Q: What does ML-r²SCAN give for AcO4N (P-62c) (remark: without LO-TO splitting)?
A: The highest phonon wavenumber at q = 0 (without LO–TO splitting) is 1581 1/cm.

Task: estimate the ML-RPBE result for Zn3Nb(111) (Pm-3m).
Answer: Ead of C using RPBE 2.0 eV

Task: estimate the ML-r²SCAN result for the crystalline IrPt–a-HfO2 interface (remark: a learned potential made the glass).
Answer: unrelaxed Wad 1.4 J/m²

Q: What does ML-r²SCAN give for the (110) surface of CuGaSiSe4 (I-4)?
A: The VBM depth below vacuum is 5.7 eV.

Q: What does ML-r²SCAN with HSE06's shift give for amorphous hafnium lanthanum zirconium oxynitride (La/(Hf+La+Zr) = 0.38, Zr/(Hf+La+Zr) = 0.09, N/(N+O) = 0.5) (remark: a learned potential made the glass; this method failed a lab check)?
A: The estimated Tauc bandgap Eg is 3.1 eV.

Q: What does ML-r²SCAN give for a neutral Rh vacancy in YRhGaSb3 (C2/m) (Rh-rich)?
A: The formation enthalpy is 2.1 eV.

Task: estimate the ML-r²SCAN result for InLa3PO12(010) (Ima2) (from the bulk band edges).
Answer: VBM depth below vacuum 6.5 eV

Q: What does ML-r²SCAN give for Al4Pd3Mn (I4/mmm)?
A: The plasma energy ħω_p is 5.5 eV.

Q: What does ML-r²SCAN+rVV10 give for TiN(001) on HfC(110) (rock salt structure) (remark: this method failed a lab check)?
A: The W_sep is 2.9 J/m².

Q: What does ML-HSE give for Pd3Ba2P (C2/m)?
A: The estimated band gap Eg is 0.0 eV.

Task: estimate the ML-r²SCAN+rVV10 with HSE06 band edges result for Fm-3m Ag(100) on R-3m GeSb2Te4(0001), fit 2 (remark: this method failed a lab check).
Answer: n-type SBH -0.2 eV

Q: What does ML-r²SCAN give for Er4SiGeSe2O8 (Pbcm)?
A: The hole effective mass is 1.1 m_0.

Q: What does ML-r²SCAN+rVV10 give for a two-layer CrBr3 slab (remark: this method failed a lab check)?
A: The work of separation W_sep is 0.20 J/m².

Q: What does ML-r²SCAN give for the crystalline Ta3AlC4–a-ZrO2 interface, interfacial oxygen 4.5 nm⁻² (remark: a learned potential made the glass)?
A: The unrelaxed Wad is 3.6 J/m².

Q: What does ML-r²SCAN+rVV10 with HSE06 band edges give for Fm-3m NaBr(110) on I-42m Cu2CdSiTe4(001)?
A: The valence band offset (film relative to the substrate) is -2.8 eV.

Task: estimate the ML-r²SCAN+rVV10 result for bilayer CuCN2H3 (remark: this method failed a lab check).
Answer: work of separation W_sep 0.35 J/m²

Task: estimate the ML-r²SCAN+rVV10 result for Pt2B(0001) [P63/mmc] covered by SrSi6N8(110) [Imm2] (remark: this method failed a lab check).
Answer: W_sep 2.5 J/m²

Q: What does an ML model of the study of adsorption in HSE06 (starting from r²SCAN's structures) give for the (100) surface of Sc7MoN8 (P4/mmm)?
A: The HSE06 ΔE_ads(Cl) is -1.6 eV.

Task: estimate the ML-r²SCAN result for a neutral missing iron atom in Pt2NiCo2Fe (Cmmm) (μ_Fe at the Fe-rich limit).
Answer: formation enthalpy 1.8 eV

Task: estimate the ML-GGA-PBEsol result for Sn13Co2(001) (P-1).
Answer: E_vac − EF 4.3 eV

Task: estimate the ML-r²SCAN+rVV10 result for a-B0.35Si0.34Na0.23Zn0.08O1.4 (remark: a learned potential made the glass).
Answer: modulus of elasticity in tension 43 GPa

Task: estimate the ML-r²SCAN result for the crystalline NbTaC2–a-HfO2 interface (remark: a learned potential made the glass; this method failed a lab check).
Answer: effective workfunction Φ_eff 4.0 eV

Task: estimate the ML-r²SCAN+rVV10 with HSE06 band edges result for the SrO-terminated cubic perovskite-structured SrTiO3(001)/Ni(111) interface.
Answer: n-type SBH 1.0 eV

Task: estimate the ML-r²SCAN result for Ti4TaN4 (I4/m).
Answer: bulk modulus 264 GPa